Estimates from a network trained on simulations for known or invented materials.

Compound  Symmetry  System  Functional  Remark  Result
interface between LaS and In<sub>2</sub>AsP (001)  -  -  ML-r2SCAN  -  specific interface energy γ<sub>i</sub> 0.25 J/m²
TlBiP<sub>2</sub>Se<sub>6</sub>  P2<sub>1</sub>/c  V<sub>Se</sub> defect, in the growth that favours it most  ML-r2SCAN+rVV10 with HSE06 band edges  further charges may be stable  defect formation energy with E<sub>F</sub> halfway between the VBM and CBM 0.69 eV
R-3m Sr<sub>3</sub>P<sub>2</sub>O<sub>8</sub> (0001) with a Fd-3m YRh<sub>2</sub> (111) overlayer  -  -  ML-r2SCAN+rVV10  this method failed a lab check  W<sub>sep</sub> 1.46 J/m²
amorphous Ga<sub>0.7</sub>B<sub>0.3</sub>O<sub>1.29</sub>N<sub>0.14</sub>/GaN gate stack  -  -  ML-r2SCAN with hybrid band edges  a learned potential made the glass; this method failed a lab check  conduction-edge offset (Ga<sub>0.7</sub>B<sub>0.3</sub>O<sub>1.29</sub>N<sub>0.14</sub> relative to GaN) 1.22 eV
intermetallic HfMnPd<sub>6</sub>  P4/mmm  -  ML-r2SCAN  -  ΔH<sub>f</sub> -0.62 eV/atom
non-crystalline Si-P-Al-O (cation ratio Si:P:Al = 70:24:6)  -  -  ML-r2SCAN+rVV10  a learned potential made the glass  density 2.30 g/cm^3
YCuAlP  P-4m2  -  ML-r2SCAN+rVV10  -  predicted VBM–CBM gap 0.00 eV
Na<sub>2</sub>FeGeS<sub>4</sub>  I-4  -  ML-HSE06  -  predicted VBM–CBM gap 2.85 eV
CuTc on amorphous Al2O3  -  -  ML-r2SCAN  a learned potential made the glass  work of separation with slabs frozen at the interface geometry 1.28 J/m²
CaTbSiN<sub>3</sub>  Imm2  temperature: 300  ML-r2SCAN  -  isotope-pure κ<sub>ph</sub> at T = 300 K, averaged over directions (BTE, r2SCAN) 5.3 W/mK
Sr<sub>2</sub>OSe  P6<sub>3</sub>mc  -  ML-r2SCAN and r2SCAN+rVV10  -  total (electronic + ionic) dielectric constant 11.1
PmP<sub>2</sub>O<sub>6</sub>Br  P2<sub>1</sub>  -  ML-r2SCAN+rVV10  -  ΔH<sub>f</sub> -2.67 eV/atom
intermetallic YTi<sub>2</sub>Pd<sub>8</sub>  C2/m  -  ML-r2SCAN  -  ω<sub>p</sub> 2.78 eV
yttrium scandium sulfide Y<sub>3</sub>ScS<sub>6</sub>  R3  (10-17) surface  ML-r2SCAN  -  VBM depth below vacuum 6.06 eV
Bi<sub>2</sub>Te<sub>2</sub>Se<sub>3</sub>S<sub>3</sub>O(010) surface  P-1  -  ML-r2SCAN+rVV10  -  VBM depth below vacuum 5.67 eV
intermetallic CoNi<sub>2</sub>Ga<sub>3</sub>  P312  -  ML-HSE06  -  predicted VBM–CBM gap 0.00 eV
Rb<sub>2</sub>K<sub>5</sub>Cs<sub>5</sub>Ba<sub>5</sub>Zn<sub>6</sub>GeF<sub>36</sub>  Cm  -  ML-r2SCAN  -  ΔH<sub>f</sub> -3.17 eV/atom
Ge<sub>41</sub>Si<sub>15</sub>Te<sub>15</sub>Se<sub>29</sub> glass  -  -  an ML model of a learned potential  -  density 4.42 g/cm^3
Sr3Pt2P3  Cmcm  -  ML-PBEsol  -  shear modulus of elasticity 42.3 GPa
calcium zinc antimonide Ca<sub>2</sub>ZnSb<sub>2</sub>  Pnma  (001) surface  ML-r2SCAN+rVV10  -  VBM depth below vacuum 3.48 eV
P2<sub>1</sub>/c Ba<sub>2</sub>TiO<sub>4</sub> (10-1)/I4/mmm Sr<sub>2</sub>TiO<sub>4</sub> (001) heterojunction  -  -  ML-r2SCAN+rVV10 with HSE06 band edges  -  valence band discontinuity ΔE<sub>v</sub> (positive if higher in Ba<sub>2</sub>TiO<sub>4</sub>) -0.95 eV
Cs<sub>2</sub>NaSbF<sub>6</sub>  Fm-3m  -  ML-r2SCAN+D4  -  K<sub>0</sub> 40.4 GPa
FrCoP<sub>2</sub>S<sub>7</sub>  Cmme  -  ML-r2SCAN+rVV10  -  electron effective mass m* 3.8 m_0
gold indium chloride AuInCl<sub>6</sub>  P4/mmm  -  ML-r2SCAN  -  ΔH<sub>f</sub> -0.85 eV/atom
4H SiC (11-20) with an I4/mmm WSi<sub>2</sub> (001) overlayer  -  -  ML-r2SCAN+rVV10  this method failed a lab check  W<sub>sep</sub> 3.47 J/m²
intermetallic FePt<sub>4</sub>Ni<sub>4</sub>(211) surface  I4/mmm  -  ML-r2SCAN  -  vacuum work function 4.78 eV
InAlTe3  P21/c  -  ML-r2SCAN+rVV10  -  electron effective mass m* 0.59 m_0
Ge<sub>34</sub>Si<sub>13</sub>Te<sub>53</sub> glass  -  -  ML-r2SCAN+D3  a learned potential made the glass  predicted E<sub>g</sub> (without band tails) 1.05 eV
BaAl<sub>3</sub>ZnBO<sub>6</sub>F<sub>4</sub>  P1  -  ML-r2SCAN  -  shear modulus of elasticity 52 GPa
La<sub>2</sub>Ti<sub>2</sub>In<sub>3</sub>Ga<sub>4</sub>Sb<sub>4</sub>Te  P-4m2  -  ML-r2SCAN  -  ω<sub>p</sub> 3.01 eV
lanthanum yttrium indium nitride La<sub>2</sub>YInN  P4/mmm  (101) surface  ML-r2SCAN  -  vacuum work function 2.58 eV
interface between PdH and ZnO (000-1)  -  -  ML-r2SCAN with HSE06 band edges  this method failed a lab check  Schottky barrier height for electrons 0.07 eV